ML-DFT (r2SCAN) gives Cl in Mo at 400 K a Gibbs energy of GB segregation of -2.27 eV.